ML estimates for possibly hypothetical materials (not first-principles results).

Calculations on an Au (110)/AgCoO2 (0001) Schottky contact with ML-r²SCAN+rVV10 with HSE06 band edges (remark: this method failed a lab check) yield a Schottky barrier to the conduction band of 1.62 eV. Calculations on the dilute limit of La doping in A15 W with ML-DFT-r2SCAN yield a solution energy relative to the elemental solute of 5.23 eV. Calculations on the interface of InAs with InAsP (P fraction 0.375), pseudomorphic on In0.375Al0.625As(001) with ML-HSE06 + SOC (remark: this method failed a lab check) yield a conduction-band offset (InAs0.625P0.375 minus InAs) of 0.18 eV. Calculations on orthorhombic Ga4Mg3 (space group Immm) with ML-DFT-r2SCAN yield a bulk modulus B_0 of 56 GPa. Calculations on Al2O3–Y2O3–SiO2 glass (50 mol% Al2O3, 25.4 mol% Y2O3, 24.6 mol% SiO2) with an ML model of a learned potential yield a density of 3.58 g/cm³. Calculations on In0.4375Ga0.5625As/In0.4375Al0.5625As0.5P0.5 on InAs(001) with ML-HSE06 + SOC (remark: this method failed a lab check) yield a valence-band offset (In0.4375Ga0.5625As minus In0.4375Al0.5625As0.5P0.5) of 0.38 eV. Calculations on the interface of InGaP (In fraction 0.5) with AlGaAs (Al fraction 0.6875), pseudomorphic on GaAs(001) with ML-HSE06 + SOC (remark: this method failed a lab check) yield a valence-band offset (In0.5Ga0.5P minus Al0.6875Ga0.3125As) of -0.10 eV. With ML-r²SCAN+rVV10 with HSE06 band edges, we obtain for Tl (0001)/ZnF2 (110) a Schottky barrier to the conduction band of 0.62 eV.